Formula  Symmetry  System  Functional  Remark  Ionization potential [eV]
Ag2Te2O7 (010)  P-1  -  ML-r2SCAN  -  6.55
Co8Ge9Te7 (1-11)  P1  -  ML-r2SCAN+rVV10  -  4.91
Sm3InS6 (011)  Pnnm  -  ML-r2SCAN  4f levels left out  5.73
ScBiO5  P21/c  (010) surface  ML-r2SCAN  -  7.07
Mg2SnRuN4 (010)  Pmn21  -  ML-r2SCAN  -  4.15
ZnIn2GeAs4 (102)  I-42m  -  ML-r2SCAN  -  5.09
Ba7Sr5Th7In7P29 (001)  C2  -  ML-r2SCAN+rVV10  -  3.56
MnHfW2O6 (100)  Amm2  -  ML-r2SCAN  -  3.72
K2NaBO3  C2  (001) surface  ML-r2SCAN  -  2.61
Gd2Ga4S9 (11-20)  P-3c1  -  ML-r2SCAN  -  6.16
Tl4As2S7  P-3m1  (0001) surface  ML-r2SCAN+rVV10  -  5.20
Ca4As2O (001)  I4/mmm  -  ML-r2SCAN+rVV10  -  3.58
AgSc5Se8 (311)  F-43m  -  ML-r2SCAN  -  5.56
CrIO5 (20-1)  C2/c  -  ML-r2SCAN  -  6.79
K2Fe2Zr2O9  Pbcn  (010) surface  ML-r2SCAN  -  4.17
NaCu3Ti2O6 (101)  C2/m  -  ML-r2SCAN  -  4.70
Na3Be2ZnF9  P-1  (001) surface  ML-r2SCAN  -  8.16
NaScCl4 (001)  P2/c  -  ML-r2SCAN  -  8.14
CuCd2BS4 (114)  I-4  -  ML-r2SCAN  -  5.36
SrPr2PdO5  P4/mbm  (101) surface  ML-r2SCAN  4f levels left out  4.14
silver iodide (AgI)  P4/nmm  (103) face  ML-r2SCAN+rVV10  -  5.74
CdB2Se4  Pc  (010) surface  ML-r2SCAN+rVV10  -  5.75
CaSe2O6F2 (0001)  P-3  -  ML-r2SCAN+rVV10  -  9.04
GeSbTe2Br (0001)  P321  -  ML-r2SCAN+rVV10  -  5.59
ScTiRh2SbS (112)  P-4m2  -  ML-r2SCAN  -  4.04
vanadium pentoxide (V2O5)  Pmmn  (110) face  ML-r2SCAN  -  8.33
Ra3MoN4 (021)  Pbca  -  ML-r2SCAN  -  2.15
Y2CuGe2O8 (010)  Cm  -  ML-r2SCAN  -  6.33
Ge2As2S7 (10-1)  P1  -  ML-r2SCAN+D4  -  6.16
Ba2Zr5N8 (11-3)  Cm  -  ML-r2SCAN+rVV10  -  3.36
Ca2PO3N (001)  Pnma  -  ML-r2SCAN  -  3.95
ZnBeTe2 (112)  P-4m2  -  ML-r2SCAN+rVV10  -  5.48